Estimates for ideal, clean interfaces

1. NiB(010)/monoclinic Ga2O3(100) stack: ML-predicted r²SCAN+rVV10 (remark: this method failed a lab check: work of separation) work of interfacial separation 1.3 J/m2
2. V3B2(100)/Fe3O4(100) stack: ML-predicted r²SCAN+rVV10 work of interfacial separation 4.3 J/m2
3. Ti5Se4(110)/In(110) stack: ML-predicted r²SCAN+rVV10 work of interfacial separation 1 J/m2
4. TaNi2(001)/Ir(111) stack: ML-predicted r²SCAN+rVV10 work of interfacial separation 4.8 J/m2
5. Ta2Se3(10-1)/RbBr(100) stack: ML-predicted r²SCAN+rVV10 (remark: this method failed a lab check: work of separation) work of interfacial separation 0.3 J/m2
6. R32 Ni3S2(21-31) on P63/mmc NiAs(10-10): ML-predicted r²SCAN+rVV10 work of interfacial separation 1 J/m2
7. Te2O5(100)/InSb(111)A stack: ML-predicted r²SCAN+rVV10 work of interfacial separation 1.6 J/m2
8. ZrSi2(010)/InGaAs2(001) [zincblende (100)] stack: ML-predicted r²SCAN+rVV10 (remark: this method failed a lab check: work of separation) work of interfacial separation 2.1 J/m2
9. TaB(010)/PtGe2(101) stack: ML-predicted r²SCAN+rVV10 work of interfacial separation 4.1 J/m2
10. Ta-terminated Ta2B(001)/Pd(111) interface: ML-predicted r²SCAN+rVV10 (remark: this method has passed no lab check, and failed one on pairs that react) work of separation (WoS) 5.4 J/m2
11. Ag2SeO4(011)/cubic CuI(110) stack: ML-predicted r²SCAN+rVV10 work of interfacial separation 0.6 J/m2
12. As2Se3(010)/PbS(100) stack: ML-predicted r²SCAN+rVV10 work of interfacial separation 0.3 J/m2
13. PdTe2(0001)/CuRhO2(10-14) stack: ML-predicted r²SCAN+rVV10 (remark: this method failed a lab check: work of separation) work of interfacial separation 1 J/m2
14. Li(111)/ThGe(100) stack: ML-predicted r²SCAN+rVV10 work of interfacial separation 1.4 J/m2
15. TbMg(100)/YP(100) stack: ML-predicted r²SCAN+rVV10 work of interfacial separation 1.8 J/m2
16. ErMg(110)/CrO2(110) stack: ML-predicted r²SCAN+rVV10 work of interfacial separation 4.6 J/m2
17. ZrSi2(001)/Hf(0001) interface: ML-predicted r²SCAN+rVV10 (remark: this method has passed no lab check, and failed one on pairs that react) work of separation (WoS) 3.9 J/m2
18. bcc W(110)/Zr3Te(110) stack: ML-predicted r²SCAN+rVV10 work of interfacial separation 4.6 J/m2
19. Fd-3m LiGa(111) on P4/mmm CoPt(100): ML-predicted r²SCAN+rVV10 work of interfacial separation 3.1 J/m2
20. Bi(0001) on MoC(10−11) (tungsten carbide structure): ML-predicted r²SCAN+rVV10 (remark: this method has passed no lab check, and failed one on pairs that react) work of separation (WoS) 1.3 J/m2
21. Fd-3m LaPt2(111) on I4/mmm In(001): ML-predicted r²SCAN+rVV10 work of interfacial separation 2.2 J/m2
22. TiGe2(010)/ThN(100) stack: ML-predicted r²SCAN+rVV10 work of interfacial separation 1.7 J/m2
23. Ga(111)/AuSn4(001) stack: ML-predicted r²SCAN+rVV10 work of interfacial separation 1.2 J/m2
24. I4/mmm Pt2Si(101) on P21/m TaSe3(001): ML-predicted r²SCAN+rVV10 work of interfacial separation 1.1 J/m2